Surrogate-model predictions for known or invented materials.

Q: What does ML-r²SCAN give for Cd4TeSe3 [P-43m]?
A: The electronic permittivity by r2SCAN is 6.87.

Task: estimate the ML-r2SCAN+rVV10 result for GeO2-SiO2-SnO2-Ga2O3 glass (37.3 mol% SiO2, 12.4 mol% SnO2 and 3.6 mol% Ga2O3, balance GeO2) (remark: a learned potential made the glass).
Answer: formation energy -2.15 eV/atom

Task: estimate the ML-r2SCAN+rVV10 with HSE06 band edges result for F-43m LiZnN(110) on F-43m ZnS(110).
Answer: valence offset (film less substrate) 0.76 eV

Q: What does ML-r²SCAN give for a (01-15) slab of PtAlO2 (platinum aluminum oxide) [R-3m]?
A: The work function is 4.95 eV.

Task: estimate the ML-r²SCAN result for the (110) surface of Rh3BSn [Cmce].
Answer: work function 4.57 eV

Q: What does ML-r2SCAN with HSE06 band edges give for YAu on β-Ga2O3(010) (remark: this method failed a lab check)?
A: The electron barrier is 0.05 eV.

Task: estimate the ML-r2SCAN+rVV10 with HSE06 band edges result for monolayer tin monoxide on a tantalum disulfide electrode (remark: this method failed a lab check).
Answer: electron barrier 3.28 eV

Q: What does ML-r2SCAN+rVV10 give for Cs2CdSe3 [Cc]?
A: The mean lattice thermal conductivity with one isotope of each element at 300 K by the Boltzmann equation in r2SCAN is 0.35 W/(m K).

Task: estimate the ML-r²SCAN result for intermetallic HfAuY [P63/mmc].
Answer: formation energy -0.49 eV/atom

Q: What does ML-r2SCAN with HSE06 band edges give for Zn on Sr's site in SrZn2MoN4 [P-1] (in the growth that favours it most) (remark: further charges may be stable)?
A: The formation energy with Fermi level in mid gap is 2.04 eV.

Q: What does ML-r2SCAN+rVV10 give for P63/mmc C(0001) on I-43d Th3Sb4(110) (remark: this method failed a lab check)?
A: The work of separation is 0.29 J/m².

Task: estimate the ML-r2SCAN+rVV10 result for a (301) slab of MoCd7As16 (molybdenum cadmium arsenide) [I222].
Answer: surface energy 0.63 J/m2

Q: What does ML-r2SCAN+rVV10 give for NbAu2Te3 (niobium gold telluride) [P21/m]?
A: The plasma frequency is 2.07 eV.

Task: estimate the ML-r2SCAN+rVV10 result for the (100) surface of EuB4O7 [Pmn21].
Answer: surface energy 1.21 J/m2

Q: What does ML-PBEsol give for TaNbSn4 [I4/mcm]?
A: The shear modulus is 62 GPa.

Task: estimate the ML-r2SCAN+rVV10 with HSE06 band edges result for the palladium(001)/TiO2-ended barium titanate (001) (cubic perovskite type) interface.
Answer: electron barrier 0.46 eV

Q: What does an ML model of an optimally tuned hybrid with spin-orbit coupling give for LiCuSc2Se4 (lithium copper scandium selenide) [I-4]?
A: The predicted band gap is 2.87 eV.

Task: estimate the ML-r²SCAN result for TiMn6ZnCo6Ge12 [P-3m1].
Answer: predicted band gap 0.00 eV

Q: What does ML-HSEsol give for Cd2ZnAlSi2P5Se [P1] (remark: without LO-TO splitting)?
A: The highest zone-center phonon frequency is 495 cm-1.

Task: estimate the ML-r2SCAN with HSE06 band edges result for substitutional S on the N site in Ca3BiN (calcium bismuth nitride) [Pm-3m] (remark: further charges may be stable).
Answer: transition level above valence band (+1/0) 0.98 eV

Q: What does an ML model of a dielectric-dependent hybrid + SOC give for Sr0.5Pb0.5SnO3/LaInO3 on Ca0.5Pb0.5HfO3(001) (remark: this method failed a lab check)?
A: The electron barrier from the first layer into the second is 1.33 eV.

Task: estimate the ML-r2SCAN+rVV10 result for BaSn2S3 (barium tin sulfide) [P21/m] (remark: without LO-TO splitting).
Answer: highest zone-center phonon frequency 313 cm-1

Task: estimate the ML-r²SCAN result for a neutral N vacancy defect in DyZr3N2 (dysprosium zirconium nitride) [R-3m] (N-rich).
Answer: formation energy 4.18 eV

Task: estimate the ML-r2SCAN+rVV10 result for the thallium(0001)/zinc oxide (11−20) (wurtzite type) interface (remark: this method failed a lab check).
Answer: work of separation 0.75 J/m²

Q: What does ML-DD-RSH-CAM give for substitutional C on the O site in Al2O3 (aluminum(III) oxide) [R-3c] (remark: further charges may be stable)?
A: The transition level above valence band (0/-1) is 4.88 eV.

Q: What does ML-r2SCAN+rVV10 give for La3NBr6 [Pbca]?
A: The shear modulus is 16.6 GPa.

Q: What does an ML model of a dielectric-dependent hybrid + SOC give for the PbZr0.25Ti0.75O3/Na0.5Ag0.5NbO3 heterojunction (substrate: PbHf0.75Sn0.25O3(001)) (remark: this method failed a lab check)?
A: The hole barrier from the first layer into the second is 0.34 eV.

Q: What does ML-r²SCAN give for LiZrNbO5 (lithium zirconium niobium oxide) [R-3]?
A: The mean electron effective mass is 2.49 m_e.

Q: What does ML-r2SCAN+rVV10 give for In36Se64 glass (remark: a learned potential made the glass)?
A: The Young's modulus is 32.0 GPa.

Q: What does ML-HSE06 + SOC give for the Hg0.625Cd0.375S/InAs0.4375P0.5625 heterojunction (substrate: InP(110)) (remark: this method failed a lab check)?
A: The electron barrier from the first layer into the second is 0.60 eV.

Task: estimate the ML-r2SCAN+rVV10 result for bilayer Bi2Se (remark: this method failed a lab check).
Answer: work of separation 0.356 J/m²

Task: estimate the ML-r2SCAN+rVV10 result for the molybdenum(110)/molybdenum diboride (01−12) (rhombohedral molybdenum diboride type) interface (remark: this method failed a lab check).
Answer: work of separation 4.48 J/m²